# Estimates from a network trained on simulations for known or invented materials (not simulated directly)

[ML-r2SCAN+rVV10] C12H15NO2 (101) (P21, monoclinic), from the bulk band edges: valence band maximum below the vacuum level = 5.70 eV
[ML-r2SCAN+rVV10 with HSE06 band edges] Pd3Rb2Se4 (Fddd, orthorhombic), Sr(Rb), at the chemical potential limit most favorable to the defect (remark: further charges may be stable): formation energy with the Fermi level at midgap = 1.13 eV
[ML-r2SCAN+rVV10 with HSE06 band edges] Fm-3m Pt(110) on Fd-3m C(111) (remark: this method failed a lab check): n-SBH = 4.32 eV
[ML-DFT-r2SCAN] a-SiYTiON (24.5 at.% Si, 6.8 at.% Y, 4.7 at.% Ti, 55.1 at.% O and 9 at.% N) (remark: a learned potential made the glass): predicted band gap including tail states = 2.62 eV
[ML-r2SCAN+rVV10] amorphous In91Hf9 oxide (remark: a learned potential made the glass): dens. = 7.16 g/cm3
[ML-HSE06 + spin-orbit coupling] In0.6875Ga0.3125As0.1875P0.8125/AlAs on InP(001) (remark: this method failed a lab check): conduction-band offset (second layer minus the first layer) = 0.34 eV
[ML-r2SCAN+rVV10 with HSE06 band edges] monolayer ZrSe2 on Nb2CS2 (remark: this method failed a lab check): n-SBH = 0.74 eV
[ML-r2SCAN+rVV10] KRbSiSe3 (C2/m, monoclinic): predicted energy band gap = 2.44 eV
[ML-r2SCAN+rVV10] Os(0001) coating on BaSO4(001) (remark: this method failed a lab check): ideal work of separation = 0.58 J/m²
[ML-r2SCAN with HSE06 band edges] Pd3B/H-terminated diamond(110) stack (remark: this method failed a lab check): n-SBH = 4.87 eV
[ML-DFT-r2SCAN] MoBi4TeO12 (P21, monoclinic): hole effective mass m_h* = 4.4 mₑ
[ML-DFT-r2SCAN] film of NbZr on HfSiO4, interfacial oxygen 2 nm⁻² (remark: a learned potential made the glass): work of separation W_sep without relaxation = 2.40 J/m²
[ML-r2SCAN+rVV10] a-S-Te-P (41 at.% Te and 9 at.% P, balance S) (remark: a learned potential made the glass): formation energy = 0.05 eV per atom
[ML-DFT-r2SCAN] ZrCeCaSrN4 (R-3m, rhombohedral): total (electronic + ionic) dielectric constant = 80
[ML-r2SCAN+rVV10] C12H10O4PbS2 (C2/c): predicted energy band gap = 2.39 eV
[ML-r2SCAN+U and HSE06] Cr3MgY4O12 (P-1, triclinic): ε_∞ = 4.77
[ML-r2SCAN with HSE06 band edges] ZnBeGe2As4 (I-4, tetragonal), O(As), at the chemical potential limit most favorable to the defect (remark: further charges may be stable): formation energy with the Fermi level at midgap = 3.66 eV
[ML-r2SCAN with HSE06 band edges] CdAl4P4Se (R3m), Se on P's site (remark: further charges may be stable): ε(1+/0) − E_v = 2.31 eV
[ML-r2SCAN+rVV10] Cs4OCl2 (Cmmm, orthorhombic): hole effective mass m_h* = 3.4 mₑ
[ML-DFT-r2SCAN] Pd5Ni11Sc4Y6 (P-62m, hexagonal): Drude plasma energy ħΩ_p = 2.59 eV
[ML-DFT-r2SCAN] Pa (Fm-3m), dilute Sb solute: solution energy relative to the elemental solute = -1.11 eV
[ML-r2SCAN+U] Mn3(PO4)2 (P21/c): modulus of rigidity (G) = 36.6 GPa
[ML-DFT-HSE06] ordered Mg0.25Hg0.75Te (P-43m, cubic), Li(Mg) (remark: further charges may be stable): ε(0/1-) − E_v = 0.03 eV
[ML-r2SCAN+rVV10] RuAl(110) coating on HfSi(111) (remark: this method failed a lab check): ideal work of separation = 3.79 J/m²
[ML-DFT-r2SCAN] TcNaO4 (I41/a, tetragonal): bulk modulus = 35.0 GPa
[ML-DFT-r2SCAN] Hf4B2Te (P63/mmc, hexagonal): predicted energy band gap = 0.00 eV
[ML-DFT-r2SCAN] ScSbO4 (11-1) (P21/c, monoclinic): valence band maximum below the vacuum level = 7.77 eV
[ML-r2SCAN+rVV10 with HSE06 band edges] P-6m2 MoP(10-11) on P-62m SrP(10-10) (remark: this method failed a lab check): n-SBH = 0.36 eV
[ML-r2SCAN+rVV10 with HSE06 band edges] SrWO4(001) (I41/a)/ScNbO4(010) (P2/c): valence-band offset (film minus the substrate) = -0.45 eV
[ML-r2SCAN0] TiLaClF6 (P31m, trigonal): ε_∞ = 2.50
[ML-r2SCAN+rVV10 with HSE06 band edges] Mo(110) on NaTaO3(001) (orthorhombic perovskite structure): n-SBH = 0.14 eV
[ML-r2SCAN+D3] a-S-Ge-Ga (25 at.% Ge and 24 at.% Ga, balance S) (remark: a learned potential made the glass): formation energy = -0.40 eV per atom